These calculated values have been blurred a little, so none is exact.

We consider V_In-mediated Mg_In diffusion in bixbyite In2O3 (Ia-3, #206, -4 charge state) (remark: The guest and the vacancy have formal charges of one sign, so they may repel, and be kept together only by the definition), for which the approximate r2SCAN E_m (3D) is about 1.90 eV.
Next is Ru migration by the vacancy mechanism in Mo (Im-3m, bcc, on Mo's site, paired with a vacancy of Mo), where approximate r2SCAN puts the energy of vacancy formation at 2.7 eV.
Evaluating the interface segregation energy E_seg with respect to bulk Si for tin occupying germanium or silicon sites at the interface of silicon grown on (001)-oriented Si0.75Ge0.25 (sheet concentration of 1.66×10¹⁴ atoms/cm²) (remark: the alloy is an ordered stand-in) with approximate HSE06 gives about -0.03 eV.
Based on approximate HSE06, the ΔE_seg (In0.5Ga0.5P bulk → interface) for As replacing P at the interface between In0.5Al0.5P and the In0.5Ga0.5P(001) substrate (sheet concentration of 1.55×10¹⁴ atoms/cm²) is estimated at about 0.06 eV.
This section concerns ScOBr on WSi2N4 (remark: this method failed a lab check: barrier for holes), whose valence band offset of the bottom layer with respect to the top layer in approximate r2SCAN+rVV10 with HSE06 band edges is 2.36 eV.
In this work, the metastable ε(0/-) − E_v for As vacancy in zinc-blende GaAs (F-43m) (remark: v_As can rearrange into a lower defect) at the approximate HSE06 level is about 0.69 eV.
Property: E_c − ε(4+/2+); system: the C–C complex (C_O–C_O) in m-ZrO2 (remark: a level of C_O–C_O may be missing); approximate HSE06 value: about 2.7 eV.
Density functional theory with approximate r2SCAN+rVV10 with HSE06 band edges puts the Schottky barrier height for electrons for a Fe(110)/CaZrO3(001) stack at about 1.3 eV.
